Rough figures, taken from calculations and perturbed at random

crystal, symmetry, case, functional, remark, result
h-BN, P63/mmc, Mg at a B site paired with a H_i interstitial, approximate HSE06, -, energy of the +1/0 transition below the conduction band bottom 4.01 eV
low quartz (SiO2), -, O_i defect adjacent to an interstitial O atom, approximate HSE06, -, ε(0/-1) measured down from the conduction band edge 3.36 eV
rhombohedral LaAlO3, -, first-neighbour pair formed by a vacancy on the O sublattice and substitutional N on the O site, approximate HSE06, N_O–v_O(+5) may not be converged, CBM-referenced depth of ε(+5/+3) 4.12 eV
Si2N2O, Cmc21, 1NN complex of substitutional O on the N site with a single H interstitial, approximate HSE06, the host may rearrange around O_N–H_i(-2), energy of the 0/-2 transition below the conduction band bottom 0.27 eV
polar orthorhombic HfO2, -, one Ti atom in place of a host Hf atom next to Zr on the Hf sublattice, approximate HSE06, -, E_C − ε(+2/+1) 6.17 eV
2H-AlN, -, Zn on the Al site, approximate HSE06, -, ε(+1/0) measured down from the conduction band edge 6.08 eV
silicon, -, Sn at a site normally held by Si immediately neighbouring Zn occupying one Si site, approximate HSE06, -, transition level below conduction band (0/-1) 0.65 eV
C, Fd-3m, nearest-neighbor pair of oxygen on the carbon site and arsenic substituting for carbon, approximate HSE06, As_C–O_C(0) has rearranged away from the named sites; As_C–O_C(-1) is lower with its parts further apart, depth of the 0/-1 level below the CBM 1.8 eV
hexagonal La2O3, -, H_i-H_i complex, approximate HSE06, -, distance of the 0/-2 level below the conduction band 1.8 eV
cuprite Cu2O, -, Mg on Cu's site, approximate HSE06, the host may rearrange around Mg_Cu(-1), 0/-1 thermodynamic level below the CBM 0.37 eV
zinc-blende GaAs, F-43m, first-neighbour pair formed by the As_Ga substitutional defect and a vacancy on the Ga sublattice, approximate HSE06, As_Ga–v_Ga(+1) can rearrange into a lower defect; As_Ga–v_Ga can rearrange into a lower defect, distance of the +1/0 level below the conduction band 1.18 eV
cubic Sc2O3, Ia-3, O vacancy and Mg on the Sc sublattice on neighbouring sites, approximate HSE06, -, 0/-1 thermodynamic level below the CBM 0.9 eV